1. BaFeCu4SnS8 in P213, #198: ML-r2SCAN+rVV10 rate of change of the band gap with pressure -5 meV/GPa
2. V2SrRhO6 in P-1, #2: ML-r2SCAN meta-GGA rate of change of the band gap with pressure -7 meV/GPa
3. VZn3Cr8Se16 in P21/c: ML-r2SCAN+rVV10 rate of change of the band gap with pressure 1 meV/GPa
4. KBe2AlF8 in R-3m: ML-r2SCAN meta-GGA rate of change of the band gap with pressure 126 meV/GPa